Estimates, from a fitted model

Columns: ML-estimated band gap [eV]; ML-estimated Debye temperature [K]; ML-estimated compression modulus [GPa]
AlCa3AsSe3 [P63/mmc] 2.3 297 48.2
K0.95Na0.05ZnTe2 1.3 158 20.7
Sn2InAgS2Se4 1.4 180 34.4
Cs2MoBr4O2 2.3 110 10.5
ordered RbIn0.5Ga0.5Se2 2.6 169 21.7
VAg0.1Cu2.9S4 [P-43m] 1.4 296 46.4
MoSr4N4Cl2 2.7 273 50
ZnYbKSe3 1.9 180 30.9
ZnSrSeO 3.1 286 65
K1.11Ag0.89PdN4O12 2.5 219 19.8
ZrCs4Cl8 5.0 144 13.1
In2Ba3P4 1.3 238 42.6
Ba0.7Sr0.3CdO2 3.0 315 94
Sn2SbS1.51Se0.49I3 1.5 146 20.6
EuCsPS3 2.0 187 24.7
ZrAg4Te3.96Se0.04 1.2 149 32.9